To the reader: each result here is what a machine-learned model estimates the named functional would give, not a calculation or measurement. Some random noise has been added.

When the Ru(0001)/HfO2(111) (baddeleyite structure) boundary decorated with an amount of S equivalent to 0.19 ML (remark: not checked against measurements) is treated with ML-r2SCAN, the work of separation (relaxed separated slabs minus the joined interface, per unit area, with the impurity on its preferred side) is about 0.1 J/m².
Within the ML-r2SCAN+rVV10 approximation, the relaxed work of separation (cost per unit area of detaching the film, with the impurity on the more favourable face) for a film of Mo(110) on Pd-ended PdCoO2(0001) (delafossite structure) with 0.40 ML of S at the interface (remark: this method has passed no lab check, and failed one on pairs that react) takes the value 2.5 J/m².
Turning to an interface holding 1.0e15 Al atoms per square centimetre between Pd(001) and cubic perovskite-type SrMoO3(110) (remark: this method has passed no lab check, and failed one on pairs that react), the ML-r2SCAN+rVV10 relaxed separation energy per unit area amounts to 2.7 J/m².
System: an overlayer of Pb(001) on NiSi(111) (MnP structure) with Ti at a coverage of 1.78 ML at the buried interface (remark: not checked against measurements); functional: ML-r2SCAN; film-substrate work of separation (including relaxation, with the impurity remaining on the surface where it is more stable): about 2.1 J/m².
With exchange and correlation described by ML-r2SCAN, the work of separation for the Zn(0001)/CrB-type NbB(111) junction incorporating C at a dose of 7.3e14 cm^-2 (remark: not checked against measurements) is 1.15 J/m2.
The ML-r2SCAN data give the relaxed work of adhesion for a film of Cu(111) on TiN(110) (rock salt structure) with 3.2e14 atoms/cm² of O at the interface (remark: not checked against measurements) as 1.14 J/m2.
For reference, the ML-r2SCAN+rVV10 work of separation (relaxed, with the impurity staying on whichever surface gives the lower energy) for Ti-ended Ti5Si3(0001) (Mn5Si3 structure) covered first with 2.1 N atoms per square nanometre and then with Cr(110) (remark: this method has passed no lab check, and failed one on pairs that react) is 2.60 J/m2.
The ML-r2SCAN data give the work of separation for Sc(0001) in contact with B-ended aluminium diboride-type ZrB2(0001) across an interface containing 3.3 N atoms per square nanometre (remark: not checked against measurements) as about 5.9 J/m2.
For Sn(100) in contact with V-ended V2AlC(0001) (211 MAX structure) across an interface containing B at 7.0 atoms per nm² (remark: not checked against measurements), ML-r2SCAN gives the work of separation as 2.4 J/m2.
For reference, the ML-r2SCAN relaxed work of separation (impurity left on the energetically preferred surface) for the Co(0001)/Sr-ended SrHfO3(101) (orthorhombic perovskite structure) stack with F at an areal density of 9.8 nm^-2 between the layers (remark: not checked against measurements) is 1.1 J/m2.
The ML-r2SCAN+rVV10 prediction for the work of separation (relaxed, with the impurity staying on whichever surface gives the lower energy) of Ta-ended Ta2N(0001) (ε-Fe2N structure) covered first with 1.3e15 atoms/cm² of Zr and then with Au(111) (remark: this method has passed no lab check, and failed one on pairs that react) is 3.79 J/m2.
At the ML-r2SCAN+rVV10 level, the relaxed adhesion energy (work per area to split the interface, minimized over which surface keeps the impurity) for an overlayer of Bi(0001) on baddeleyite-type ZrO2(001) with 1.33 ML of C at the buried interface (remark: this method failed a lab check: a work of adhesion's change between two substrates) is 0.54 J/m2.
Turning to Si2N2O(110) (sinoite structure) covered first with 12.5 atoms/nm² of O and then with Cr(110) (remark: not checked against measurements), the ML-r2SCAN relaxed separation energy per unit area amounts to 1.2 J/m2.
Result for the Sn(100)/delafossite-type PdCoO2(01-12) interface with C at a dose of 8.7e14 cm^-2 (remark: not checked against measurements), ML-r2SCAN level, relaxed separation energy per unit area: 0.3 J/m².
For the work of adhesion (energy per area to part the interface into relaxed surfaces, leaving the impurity where the energy is lower) of a layer of TiN(001) on a substrate of lithium niobate-type LiTaO3(11-20) with an amount of H equivalent to 0.33 ML sandwiched between them (remark: this method failed a lab check: a work of adhesion's change between two substrates), ML-r2SCAN+rVV10 yields about 1.1 J/m².
